Machine-learning estimates, not calculations

Within ML-predicted r²SCAN, Br migration by the vacancy mechanism in HfSiO4 (space group I41/amd) (zircon-type, on O's site, paired with a vacancy of O, charge +3) is found to have a migration barrier of 3.17 eV.
Within ML-estimated r²SCAN, P migration by the interstitial mechanism in SiC (space group F-43m) (3C, charge +5) is found to have a migration barrier of 3.76 eV.
Si(i) diffusion in fluorite-type CaF2 (neutral charge state) was studied in ML-estimated r²SCAN, where its migration barrier equals 0.8 eV.
Within ML-estimated r²SCAN, S(i) diffusion in wurtzite BeO (2- charge state) is found to have a migration barrier of 2.4 eV.
Fe migration by the interstitial mechanism in SnO2 (space group P42/mnm) (rutile, charge 0) was studied in ML-estimated r²SCAN, where its migration barrier equals 0.35 eV.
Within ML-estimated r²SCAN, Ta(i) diffusion in zinc-blende CdTe (2+ charge state) is found to have a migration barrier of 1.23 eV.
Within ML-r²SCAN, As(i) diffusion in diamond-cubic C (1+ charge state) is found to have a migration barrier of 4.29 eV.
Within surrogate r²SCAN, Cl migration by the vacancy mechanism in BN (space group F-43m) (zinc-blende, on N's site, paired with a vacancy of N, charge +3) is found to have a migration barrier of 6.89 eV.
Boron-vacancy-assisted migration of boron-site sodium in zinc-blende BAs (1+ charge state) was studied in ML-predicted r²SCAN, where its migration barrier equals 3.61 eV.
Within surrogate HSE06, Pd migration by the interstitial mechanism in AlAs (space group F-43m) (zinc-blende, charge 0) is found to have a migration barrier of 0.46 eV.
Within estimated HSE06, As(i) diffusion in β-Ga2O3 (1+ charge state) is found to have a migration barrier of 0.64 eV.
Aluminum-vacancy-assisted migration of aluminum-site strontium in corundum Al2O3 (4- charge state) was studied in ML-r²SCAN, where its migration barrier equals 2.68 eV.
Within ML-predicted r²SCAN, silicon-vacancy-assisted migration of silicon-site sodium in fluorite-type CoSi2 is found to have a migration barrier of 2.21 eV.
Within ML-predicted r²SCAN, oxygen-vacancy-assisted migration of oxygen-site tellurium in hexagonal La2O3 (2+ charge state) is found to have a migration barrier of 1.52 eV.
Within estimated r²SCAN, oxygen-vacancy-assisted migration of oxygen-site chlorine in rock-salt MgO (1+ charge state) is found to have a migration barrier of 4.84 eV.
Within ML-estimated r²SCAN, Bi(i) diffusion in ordered ferroelectric Hf0.5Zr0.5O2 (1- charge state) is found to have a migration barrier of 1.09 eV.